Estimates for ideal, clean interfaces

| Crystal | Theory | Remark | Result |
|---|---|---|---|
| I41/amd Sn(101) on P63/mmc Ti2GaN(0001) | estimated r²SCAN+rVV10 | - | interface separation energy 3.31 J m-2 |
| KBr(001) covered by Pd(111) | estimated r²SCAN+rVV10 | this method failed a lab check: a work of adhesion's change between two substrates | work of interfacial separation per unit area 0.59 J m-2 |
| rhombohedral Al2O3(01-12) on a rhombohedral RhF3(01-12) substrate | estimated r²SCAN+rVV10 | - | interface separation energy 1.84 J m-2 |
| hexagonal La(0001) on a cubic MgAu(110) substrate | estimated r²SCAN+rVV10 | - | interface separation energy 2.01 J m-2 |
| N-terminated Ti3AlN(111) covered by Zr(0001) | estimated r²SCAN+rVV10 | this method has passed no lab check, and failed one on pairs that react | work of interfacial separation per unit area 4.08 J m-2 |
| fcc Cu(100) on a tetragonal Nb5Se4(100) substrate | estimated r²SCAN+rVV10 | - | interface separation energy 0.96 J m-2 |
| Pd(111) on Al-ended AlB2(0001) (aluminium diboride structure) | estimated r²SCAN+rVV10 | this method has passed no lab check, and failed one on pairs that react | work of interfacial separation per unit area 4.88 J m-2 |
| tetragonal WSi2(001) on a CsCl-type ThTe(110) substrate | estimated r²SCAN+rVV10 | - | interface separation energy 2.6 J m-2 |
| orthorhombic CaTi2O4(010) on a wurtz-stannite Cu2CdSiS4(110) substrate | estimated r²SCAN+rVV10 | this method failed a lab check: work of separation | interface separation energy 1.4 J m-2 |
| Fm-3m LaTe(100) on P63/mmc GaSe(0001) | estimated r²SCAN+rVV10 | this method failed a lab check: work of separation | interface separation energy 0.48 J m-2 |
| hexagonal Nb3Te4(10-10) on a rhombohedral Pd20Te7(11-20) substrate | estimated r²SCAN+rVV10 | - | interface separation energy 1.42 J m-2 |
| hexagonal V2AlC(0001) on an orthorhombic Cd2GeAs4(001) substrate | estimated r²SCAN+rVV10 | this method failed a lab check: work of separation | interface separation energy 2.65 J m-2 |
| tetragonal Ba3In2O6(001) on a hexagonal SrCuAs(10-10) substrate | estimated r²SCAN+rVV10 | - | interface separation energy 1.02 J m-2 |
| orthorhombic YSi(010) on a hexagonal Pt2B(0001) substrate | estimated r²SCAN+rVV10 | - | interface separation energy 3.23 J m-2 |
| Si-terminated CoSi(111) covered by Al3Sc(111) | estimated r²SCAN+rVV10 | this method has passed no lab check, and failed one on pairs that react | work of interfacial separation per unit area 3.27 J m-2 |
| trigonal AlPO4(10-10) on a monoclinic HfZrO4(10-2) [ferroelectric hafnia (210)] substrate | estimated r²SCAN+rVV10 | - | interface separation energy 1.58 J m-2 |